Estimated by a model fitted to DFT

compound	functional	remark	work of separation [J/m2]
Pm-3m CuAu<sub>3</sub> (111)/F-43m AlAs (110) interface	ML-r²SCAN+rVV10	this method failed a lab check: work of separation	1.47
P-3m1 La2O3(0001) on Fddd Ag2SeO4(001)	ML-r²SCAN+rVV10	-	0.91
Ca (001) on a NbN (110) (rock salt type) substrate	ML-r²SCAN+rVV10	this method has passed no lab check, and failed one on pairs that react	2.77
P6<sub>3</sub>/mmc PdTe (10-10)/Pa-3 CuS<sub>2</sub> (110) interface	ML-r²SCAN+rVV10	-	0.7
P-6m2 MoC(10-10) on I-42m Cu2CdSnS4(001)	ML-r²SCAN+rVV10	this method failed a lab check: work of separation	1.27
Fm-3m Cu(111) on P4/nmm BiOI(001)	ML-r²SCAN+rVV10	this method failed a lab check: work of separation	0.45
Pm-3m SrZrO<sub>3</sub> (100)/R-3 Ba<sub>2</sub>BiSbO<sub>6</sub> (01-12) interface	ML-r²SCAN+rVV10	-	1.54
Fm-3m ZrB<sub>12</sub> (100)/P6/mmm LaCu<sub>2</sub> (10-11) interface	ML-r²SCAN+rVV10	-	3.12
Fm-3m ErSb(100) on I4/mcm Nb5Si3(100)	ML-r²SCAN+rVV10	-	2.2
P6<sub>3</sub>/mmc MnSb (10-10)/P-6m2 MoP (10-11) interface	ML-r²SCAN+rVV10	-	2.25
Pm-3m VIr<sub>3</sub> (111)/Fm-3m La (110) interface	ML-r²SCAN+rVV10	-	3.42
Ir (001) on an Al-terminated Ti<sub>2</sub>AlN (0001) (211 MAX type) substrate	ML-r²SCAN+rVV10	this method has passed no lab check, and failed one on pairs that react	5.73
Pm-3m Cu3Au(111) on P63/mmc Ta3AlC2(0001)	ML-r²SCAN+rVV10	-	4.03
Pnma LaLuO<sub>3</sub> (001)/Pm-3m ScF<sub>3</sub> (110) interface	ML-r²SCAN+rVV10	-	1.99
Fm-3m Th(111) on I-42d MgSiAs2(100)	ML-r²SCAN+rVV10	this method failed a lab check: work of separation	2.17
P6/mmm ThIr<sub>5</sub> (11-21)/P4<sub>2</sub>/n Ag<sub>4</sub>SiO<sub>4</sub> (110) interface	ML-r²SCAN+rVV10	this method failed a lab check: work of separation	2.78
R-3m Ti8C5(0001) on Im-3m Na(111)	ML-r²SCAN+rVV10	-	1.37
Fm-3m Ag (100)/P4<sub>2</sub>/nmc HfO<sub>2</sub> (001) interface	ML-r²SCAN+rVV10	this method failed a lab check: work of separation	0.68
P-6m2 TaN (10-10)/R-3m GaGeTe (0001) interface	ML-r²SCAN+rVV10	this method failed a lab check: work of separation	0.35
P4/mbm Nb<sub>3</sub>B<sub>2</sub> (110)/P3<sub>1</sub>21 Se (10-10) interface	ML-r²SCAN+rVV10	this method failed a lab check: work of separation	3.9
I4/mmm TiGa3(101) on R-3m LiPb(11-20)	ML-r²SCAN+rVV10	-	1.45
Pm-3m YZn(110) on P4/mmm BaNb7O9(001)	ML-r²SCAN+rVV10	-	1.78
I4/mmm MoSi<sub>2</sub> (110)/I4/mmm ZrAl<sub>3</sub> (101) interface	ML-r²SCAN+rVV10	-	3.03
P2<sub>1</sub>/c Pt<sub>5</sub>Se<sub>4</sub> (001)/P4<sub>2</sub>/m PdS (101) interface	ML-r²SCAN+rVV10	this method failed a lab check: work of separation	1.14